Estimates, from a fitted model

Under ambient conditions, Ni5Ti has an ML-estimated Young's modulus of 250 GPa. Regarding Pnn2 Li2TiSO6, its ML-estimated bandgap is 4.27 eV.